crystal & space group & method & result \\
\hline
trigonal SrCd(SO$_{4}$)$_{2}$ & P$\bar{3}$ & ML-r2SCANh & electronic permittivity 2.61 \\
monoclinic Bi$_{2}$MnTiO$_{6}$ & Pm & ML-r2SCAN+U and HSE06 & electronic permittivity 5.17 \\
Ta9NbO25 & I-4 & ML-r²SCAN & electronic permittivity 4.69 \\
Gd(SH)S & R-3m & ML-r2SCAN+rVV10 and HSE06 & electronic permittivity 4.69 \\
triclinic ordered Cs$_{0.2}$Rb$_{0.3}$Na$_{0.5}$BF$_{4}$ & P$\bar{1}$ & ML-r²SCAN & electronic permittivity 1.86 \\
monoclinic SrCr$_{2}$F$_{6}$ & C2/m & ML-HSE06 & electronic permittivity 2.17 \\
monoclinic gallium vanadate & C2/m & ML-r²SCAN & electronic permittivity by r2SCAN 5.14 \\
orthorhombic SrCuO$_{2}$ & - & ML-HSE06 & electronic permittivity 4.14 \\
monoclinic La$_{3}$Si$_{2}$O$_{7}$Cl$_{3}$ & P2$_{1}$ & ML-r²SCAN & electronic permittivity 3.55 \\
monoclinic MgFe$_{2}$Sb$_{2}$O$_{8}$ & Cc & ML-HSE06, on the structure from r2SCAN+U & electronic permittivity in HSE06 3.95 \\
Mg2ZnTe2Se & Cmc21 & ML-r²SCAN & electronic permittivity by r2SCAN 5.43 \\
triclinic NaCaYCdF$_{8}$ & P$\bar{1}$ & ML-r²SCAN & electronic permittivity 2.26 \\
monoclinic RbUO$_{3}$Br & P2$_{1}$/m & ML-HSE06 & electronic permittivity 3.20 \\
orthorhombic Y$_{3}$NS$_{3}$ & Pnma & ML-r²SCAN & electronic permittivity 6.16 \\
SiAg4SnHg2Te4S4 & P-1 & ML-r²SCAN & electronic permittivity by r2SCAN 9.4 \\
hexagonal La$_{3}$BiAu$_{12}$O$_{24}$ & P6$_{3}$mc & ML-HSE06, on the structure from r2SCAN & electronic permittivity in HSE06 5.31 \\
MgHfSe3 & Fddd & ML-HSE06, on the structure from r2SCAN & electronic permittivity 7.47 \\
rhombohedral NaCeS$_{2}$ & R$\bar{3}$m & ML-r²SCAN & electronic permittivity by r2SCAN 4.89 \\
tetragonal Y$_{2}$In$_{2}$SnS$_{7}$ & I4mm & ML-r²SCAN & electronic permittivity by r2SCAN 8.3 \\
monoclinic Y$_{2}$AgSbO$_{6}$ & P2$_{1}$/c & ML-HSE06 & electronic permittivity 3.92 \\
orthorhombic BaAs$_{2}$O$_{6}$ & P2$_{1}$2$_{1}$2$_{1}$ & ML-HSE06 & electronic permittivity 3.06 \\
orthorhombic thallium tungstate & Pnma & ML-HSE06 & electronic permittivity 3.84 \\
monoclinic In$_{2}$SiSe$_{5}$ & P2$_{1}$/c & ML-r²SCAN & electronic permittivity by r2SCAN 6.57 \\
monoclinic Ca$_{2}$CdUO$_{6}$ & P2$_{1}$/c & ML-r²SCAN & electronic permittivity 4.26 \\
Rb3Sc4In3Br9Cl9 & R-3c & ML-HSE06 & electronic permittivity 3.34 \\
monoclinic Ca$_{5}$GeP$_{2}$ & C2 & ML-r²SCAN & electronic permittivity by r2SCAN 10.1 \\
K3Li3U2F13 & Pnma & ML-HSE06 & electronic permittivity 2.28 \\
TlPbAs3S6 & Fdd2 & ML-r2SCAN and r2SCAN+rVV10 & electronic permittivity 7.15 \\
tetragonal La$_{2}$Zn$_{2}$SiO$_{7}$ & P$\bar{4}$2$_{1}$m & ML-HSE06 & electronic permittivity 3.41 \\
tetragonal Ba$_{4}$B$_{6}$O$_{13}$ & I$\bar{4}$2m & ML-HSE06, on the structure from r2SCAN+U & electronic permittivity 2.68 \\
monoclinic GeSeS$_{3}$ & P2$_{1}$/c & ML-HSE06 & electronic permittivity 5.17 \\
rhombohedral K$_{3}$NaSrCl$_{6}$ & R$\bar{3}$c & ML-r2SCAN+U+rVV10 and HSE06 & electronic permittivity 2.41 \\